Output of a DFT surrogate for materials that may not exist (not first-principles results).

formula & theory & remark & hole barrier from the first layer into the second [eV] \\
\hline
ZnS0.4375Te0.5625/In0.3125Al0.6875As on In0.25Ga0.75As(001) & ML-HSE06 + spin-orbit coupling & this method failed a lab check & -0.06 \\
GaP$_{0.125}$As$_{0.875}$–Al$_{0.6875}$Ga$_{0.3125}$As$_{0.375}$Sb$_{0.625}$ heterointerface, pseudomorphic on AlAs$_{0.6875}$P$_{0.3125}$(001) & ML-HSE06 + spin-orbit coupling & this method failed a lab check & -0.60 \\
AlSb$_{0.3125}$As$_{0.6875}$–In$_{0.4375}$Al$_{0.5625}$As$_{0.375}$Sb$_{0.625}$ heterointerface, pseudomorphic on GaSb(001) & ML-HSE06 + spin-orbit coupling & this method failed a lab check & -0.21 \\
Ga$_{0.6875}$In$_{0.3125}$As–In$_{0.5}$Ga$_{0.5}$As$_{0.125}$P$_{0.875}$ heterointerface, pseudomorphic on InP(001) & ML-HSE06 + spin-orbit coupling & this method failed a lab check & 0.28 \\
Al0.0625Ga0.9375As0.5P0.5/Al0.5Ga0.5As on Zn0.9375Cd0.0625S(110) & ML-HSE06 + spin-orbit coupling & this method failed a lab check & -0.10 \\
Si0.25Ge0.75/In0.3125Al0.4375Ga0.25As0.75P0.25 on AlAs(001) & ML-HSE06 + spin-orbit coupling & this method failed a lab check & 0.66 \\
GaSb$_{0.6875}$As$_{0.3125}$–Ga$_{0.25}$In$_{0.75}$As heterointerface, pseudomorphic on InP(110) & ML-HSE06 + spin-orbit coupling & this method failed a lab check & 0.49 \\
In$_{0.875}$Ga$_{0.125}$As$_{0.8125}$P$_{0.1875}$–In$_{0.125}$Ga$_{0.875}$As$_{0.8125}$Sb$_{0.1875}$ heterointerface, pseudomorphic on GaP$_{0.3125}$Sb$_{0.6875}$(001) & ML-HSE06 + spin-orbit coupling & this method failed a lab check & -0.25 \\
Al$_{0.6875}$In$_{0.3125}$As–In$_{0.25}$Al$_{0.625}$Ga$_{0.125}$Sb heterointerface, pseudomorphic on GaAs(001) & ML-HSE06 + spin-orbit coupling & this method failed a lab check & -1.23 \\
Ge$_{0.875}$Si$_{0.125}$–AlSb$_{0.5}$As$_{0.5}$ heterointerface, pseudomorphic on In$_{0.27}$Ga$_{0.73}$As(001) & ML-HSE06 + spin-orbit coupling & this method failed a lab check & 0.55 \\
Ga$_{0.375}$In$_{0.625}$P–Zn$_{0.4375}$Hg$_{0.5625}$S$_{0.6875}$Te$_{0.3125}$ heterointerface, pseudomorphic on ZnTe(001) & ML-HSE06 + spin-orbit coupling & this method failed a lab check & 0.06 \\
CdTe$_{0.125}$S$_{0.875}$–CdS$_{0.4375}$Se$_{0.1875}$Te$_{0.375}$ heterointerface, pseudomorphic on InP(001) & ML-HSE06 + spin-orbit coupling & this method failed a lab check & -0.59 \\
Si0.46875Ge0.53125/In0.6875Al0.3125P on InP(001) & ML-HSE06 + spin-orbit coupling & this method failed a lab check & 0.82 \\
Sn$_{0.03125}$Si$_{0.96875}$–Ge$_{0.28125}$Si$_{0.71875}$ heterointerface, pseudomorphic on Si$_{0.75}$Ge$_{0.25}$(110) & ML-HSE06 + spin-orbit coupling & this method failed a lab check & -0.13 \\
Ga$_{0.625}$In$_{0.375}$P–gallium arsenide heterointerface, pseudomorphic on Ge(110) & ML-HSE06 + spin-orbit coupling & this method failed a lab check & -0.45 \\
Ga$_{0.5}$In$_{0.5}$P–Ge$_{0.25}$Si$_{0.75}$ heterointerface, pseudomorphic on Si$_{0.75}$Ge$_{0.25}$(110) & ML-HSE06 + spin-orbit coupling & this method failed a lab check & -0.17 \\
In$_{0.5}$Ga$_{0.5}$As$_{0.5}$P$_{0.5}$–Ga$_{0.1875}$Al$_{0.8125}$As heterointerface, pseudomorphic on GaAs(110) & ML-HSE06 + spin-orbit coupling & this method failed a lab check & 0.37 \\
gallium arsenide–MgSe$_{0.125}$S$_{0.875}$ heterointerface, pseudomorphic on GaAs$_{0.6875}$P$_{0.3125}$(001) & ML-HSE06 + spin-orbit coupling & this method failed a lab check & 2.37 \\
In0.6875Ga0.3125As0.25P0.75/MgS on InP(001) & ML-HSE06 + spin-orbit coupling & this method failed a lab check & 1.99 \\
Ga$_{0.5625}$In$_{0.4375}$As–In$_{0.4375}$Ga$_{0.5625}$As$_{0.8125}$P$_{0.1875}$ heterointerface, pseudomorphic on GaAs(110) & ML-HSE06 + spin-orbit coupling & this method failed a lab check & 0.10 \\
GaSb$_{0.625}$As$_{0.375}$–In$_{0.125}$Ga$_{0.875}$As$_{0.5}$Sb$_{0.5}$ heterointerface, pseudomorphic on InP(001) & ML-HSE06 + spin-orbit coupling & this method failed a lab check & 0.09 \\
Hg$_{0.625}$Zn$_{0.375}$S$_{0.8125}$Te$_{0.1875}$–cadmium sulfide heterointerface, pseudomorphic on Zn$_{0.0625}$Cd$_{0.9375}$S(001) & ML-HSE06 + spin-orbit coupling & this method failed a lab check & 0.78 \\
Ge$_{0.15625}$Si$_{0.84375}$–Ge$_{0.53125}$Si$_{0.46875}$ heterointerface, pseudomorphic on Si$_{0.9375}$Ge$_{0.0625}$(001) & ML-HSE06 + spin-orbit coupling & this method failed a lab check & -0.39 \\
Zn$_{0.625}$Mg$_{0.375}$S$_{0.125}$Se$_{0.875}$–In$_{0.75}$Al$_{0.25}$As$_{0.25}$P$_{0.75}$ heterointerface, pseudomorphic on InP(001) & ML-HSE06 + spin-orbit coupling & this method failed a lab check & -0.74 \\
In0.3125Al0.6875As0.125P0.875/GaAs on GaAs(110) & ML-HSE06 + spin-orbit coupling & this method failed a lab check & -0.75 \\
Al$_{0.9375}$Ga$_{0.0625}$As$_{0.9375}$Sb$_{0.0625}$–In$_{0.25}$Al$_{0.75}$As$_{0.4375}$P$_{0.5625}$ heterointerface, pseudomorphic on GaAs(001) & ML-HSE06 + spin-orbit coupling & this method failed a lab check & 0.29 \\
In0.5625Ga0.4375As/In0.9375Al0.0625As on InP(001) & ML-HSE06 + spin-orbit coupling & this method failed a lab check & -0.08 \\
Ga$_{0.875}$In$_{0.125}$Sb–Al$_{0.5625}$In$_{0.4375}$As heterointerface, pseudomorphic on GaAs(001) & ML-HSE06 + spin-orbit coupling & this method failed a lab check & 1.39 \\
Al$_{0.6875}$In$_{0.3125}$N–In$_{0.1875}$Al$_{0.5}$Ga$_{0.3125}$N heterointerface, pseudomorphic on Al$_{0.625}$Ga$_{0.375}$N(0001) & ML-HSE06 + spin-orbit coupling & this method failed a lab check & 0.11 \\
In$_{0.375}$Ga$_{0.625}$As$_{0.75}$P$_{0.25}$–Ge$_{0.53125}$Si$_{0.46875}$ heterointerface, pseudomorphic on GaAs(001) & ML-HSE06 + spin-orbit coupling & this method failed a lab check & -0.19 \\
GaSb$_{0.1875}$P$_{0.8125}$–gallium arsenide heterointerface, pseudomorphic on GaAs(001) & ML-HSE06 + spin-orbit coupling & this method failed a lab check & 0.01 \\
silicon–Zn$_{0.1875}$Cd$_{0.8125}$Se$_{0.375}$Te$_{0.625}$ heterointerface, pseudomorphic on MgS$_{0.9375}$Te$_{0.0625}$(110) & ML-HSE06 + spin-orbit coupling & this method failed a lab check & -0.13 \\